Learned estimates of DFT results for materials that may not exist

uranium nitride chloride (UNCl) (space group P4/nmm, No. 129)
functional: ML-r2SCAN
remark: without LO-TO splitting
highest phonon wavenumber at q = 0 (without LO–TO splitting): 565 cm^-1

Ho<sub>4</sub>Mn<sub>5</sub>Co<sub>9</sub> (space group R-3m, No. 166)
functional: ML-r2SCAN
remark: 4f levels left out
estimated VBM–CBM gap: 0.00 eV

C<sub>9</sub>H<sub>16</sub>O<sub>3</sub> (space group P2<sub>1</sub>, No. 4)
functional: ML-r2SCAN
CBM effective mass: 5.5 m_e

Ba<sub>4</sub>Sr<sub>28</sub>CaLa<sub>7</sub>Sn<sub>5</sub>Au<sub>35</sub> (space group P4/mmm, No. 123)
functional: ML-r2SCAN
bulk modulus: 45.6 GPa

Ag<sub>3</sub>TeO<sub>3</sub>(OH) in bilayer form
functional: ML-r²SCAN+rVV10
remark: this method failed a lab check
interfacial work of separation: 0.450 J/m²

film of cubic NaF(100) on sulvanite-type Cu<sub>3</sub>VSe<sub>4</sub>(100)
functional: ML-r²SCAN+rVV10
remark: this method failed a lab check
separation work: 0.51 J/m²

CsSm2AgSe4 (space group Cmcm), (110) surface
functional: ML-r²SCAN+rVV10
remark: 4f levels left out
VBM depth below vacuum: 4.23 eV

RaCu<sub>2</sub>S<sub>2</sub> (space group I4<sub>1</sub>/amd, No. 141)
functional: ML-r2SCAN
bulk modulus: 39.5 GPa

aluminum thiophosphate (AlPS<sub>4</sub>) (space group P-42c, No. 112), As<sub>S</sub>
functional: ML-r²SCAN+rVV10 with HSE06 band edges
remark: further charges may be stable
acceptor level (0/-) above E<sub>v</sub>: 2.20 eV

Hf<sub>3</sub>ThSn<sub>4</sub>W<sub>4</sub>Se<sub>24</sub> (space group P6<sub>3</sub>mc, No. 186)
functional: ML-r²SCAN+rVV10
plasma energy ħω_p: 0.78 eV

TiCr<sub>2</sub>Mn<sub>2</sub>P<sub>4</sub>(0001) surface (space group R3m, No. 160)
functional: an ML model of the study of adsorption in HSE06 (starting from r²SCAN's structures)
hybrid-DFT (HSE06) adsorption energy for *H: -0.42 eV

Sr<sub>2</sub>Ag<sub>2</sub>AsP (space group P-6m2, No. 187), temperature: 300 K
functional: ML-r²SCAN+rVV10
monoisotopic lattice thermal conductivity: 2.61 W m-1 K-1

MgZn<sub>3</sub>Te<sub>4</sub> (space group P-43m, No. 215), Zn<sub>Mg</sub>, in the growth regime where the defect forms most readily
functional: ML-r²SCAN+rVV10 with HSE06 band edges
remark: further charges may be stable
defect formation enthalpy with the Fermi energy at midgap: -0.06 eV

Sr4BiAs3O14 (space group R3c)
functional: ML-HSE06
estimated VBM–CBM gap: 3.96 eV

In<sub>0.8125</sub>Ga<sub>0.1875</sub>As<sub>0.8125</sub>Sb<sub>0.1875</sub>/Al<sub>0.0625</sub>Ga<sub>0.9375</sub>As<sub>0.0625</sub>Sb<sub>0.9375</sub> interface, strained to InAs (001)
functional: ML-HSE06 + spin-orbit coupling
remark: this method failed a lab check
hole barrier from the first layer into the second layer: -0.35 eV

Li<sub>2</sub>Sr<sub>3</sub>Ge<sub>3</sub> (space group Cmcm, No. 63)
functional: ML-r2SCAN
formation energy from the elements: -0.58 eV/atom

Bi4SeTe5 (space group C2/m), interstitial H
functional: ML-DD-RSH-CAM
remark: further charges may be stable
donor level (+/0) above E<sub>v</sub>: 0.40 eV

MgSb2S6 (space group P42/mnm)
functional: ML-r2SCAN
Tr(κ<sub>L</sub>)/3 of the isotopically pure material at 300 K (BTE, r2SCAN functional): 6.6 W m-1 K-1

P21/m MoTe2(001) on P31c Ge3N4(10-10)
functional: ML-r²SCAN+rVV10
remark: this method failed a lab check
separation work: 0.60 J/m²

TaNb<sub>5</sub>C<sub>4</sub> (space group C2/m, No. 12)
functional: ML-r2SCAN
resistivity ρ at 300 K: 46.2 μΩ cm

La2Rh4ZnGa3 (space group P-4m2)
functional: ML-r2SCAN
rigidity modulus: 29.9 GPa

Cd0.375Mg0.625S0.25Se0.75/Ge on Ge(110)
functional: ML-HSE06 + spin-orbit coupling
remark: this method failed a lab check
hole barrier from the first layer into the second layer: -1.97 eV

amorphous (La<sub>2</sub>O<sub>3</sub>)<sub>0.379</sub>(SiO<sub>2</sub>)<sub>0.538</sub>(ZnO)<sub>0.083</sub>
functional: ML-r2SCAN
remark: a learned potential made the glass
ε<sub>s</sub>: 16.1

La<sub>2</sub>Ta<sub>3</sub>O<sub>8</sub>S<sub>2</sub> (space group Pnnm, No. 58), H<sub>i</sub>
functional: ML-HSE06
remark: further charges may be stable
acceptor level (0/-) above E<sub>v</sub>: 1.12 eV

MgF<sub>4</sub>(20-1) surface (space group P2<sub>1</sub>/c, No. 14)
functional: ML-r²SCAN+U+rVV10
surface energy σ: 0.53 J/m²

P-3m1 SiTe2(0001) on F-43m CuCl(110)
functional: ML-r²SCAN+rVV10 with HSE06 band edges
remark: this method failed a lab check
n-type SBH: 1.58 eV

CuZn contact to AlN(10-10)
functional: ML-r2SCAN
specific interfacial energy: 2.08 J/m²

YIr2 on SiGe(001)
functional: ML-r²SCAN with HSE06 band edges
remark: this method failed a lab check
n-type SBH: 0.55 eV

Hf2CrTe (space group P63/mmc)
functional: ML-r2SCAN
resistivity ρ at 300 K: 83 μΩ cm

SrYBS4 (space group P21/m), (10-2) surface
functional: ML-r²SCAN+rVV10
surface energy σ: 0.54 J/m²

Ge<sub>0.9375</sub>Sn<sub>0.0625</sub>/Si<sub>0.5</sub>Ge<sub>0.5</sub> interface, strained to Ge (001)
functional: ML-HSE06 + spin-orbit coupling
remark: this method failed a lab check
electron barrier from the first layer into the second layer: -0.30 eV

Mg<sub>4</sub>GeN<sub>4</sub> (space group P2<sub>1</sub>/c, No. 14)
functional: ML-r2SCAN
bulk modulus: 129 GPa